Estimated by a model fitted to DFT

| crystal | theory | remark | W_sep [J m⁻²] |
|---|---|---|---|
| I41md NbAs(103) on P63/m LaBr3(11-20) | ML-estimated r²SCAN+rVV10 | this method failed a lab check: work of separation | 0.36 |
| tetragonal HgCdTe2 (100) [zincblende (110)] deposited on rocksaline MgMoN2 (10-10) | ML-estimated r²SCAN+rVV10 | - | 0.99 |
| hexagonal AlN (11-20) deposited on orthorhombic Sr2Si (001) | ML-estimated r²SCAN+rVV10 | - | 1.05 |
| Fd-3m LiGa(100) on Pm-3n V3Si(100) | ML-estimated r²SCAN+rVV10 | - | 2.48 |
| Pm-3m BaNbO3(100) on I4/mcm Fe2B(101) | ML-estimated r²SCAN+rVV10 | - | 2.64 |
| rock-salt CdO (100) deposited on tetragonal RbAlF4 (001) | ML-estimated r²SCAN+rVV10 | - | 0.18 |
| cubic YPt3 (110) deposited on spinel ZnAl2S4 (110) | ML-estimated r²SCAN+rVV10 | this method failed a lab check: work of separation | 1.97 |
| P42/nmc Nb4O5(100) on Ia-3 AgSbF6(110) | ML-estimated r²SCAN+rVV10 | this method failed a lab check: work of separation | 3.86 |
| tetragonal Mo5Si3 (101) deposited on cubic Ir3Ge7 (110) | ML-estimated r²SCAN+rVV10 | - | 3.15 |
| AlB2-type YSi2 (11-20) deposited on trigonal CaI2 (0001) | ML-estimated r²SCAN+rVV10 | this method failed a lab check: work of separation | 0.27 |
| cubic La (111) deposited on rhombohedral LiNbO3 (11-20) | ML-estimated r²SCAN+rVV10 | this method failed a lab check: work of separation | 1.95 |
| Pm-3m VIr3(100) on Pnnm PtO2(100) | ML-estimated r²SCAN+rVV10 | this method failed a lab check: work of separation | 5.06 |
| tetragonal CdZnTe2 (100) [zincblende (110)] deposited on cubic Rb2S (110) | ML-estimated r²SCAN+rVV10 | - | 0.52 |
| Fm-3m SnTe(100) on P-3m1 PtS2(0001) | ML-estimated r²SCAN+rVV10 | - | 0.41 |
| hexagonal La (0001) deposited on hexagonal WC (10-11) | ML-estimated r²SCAN+rVV10 | - | 3.15 |
| hexagonal LaCu2 (10-11) deposited on kesterite Cu2ZnSnS4 (100) | ML-estimated r²SCAN+rVV10 | this method failed a lab check: work of separation | 1.82 |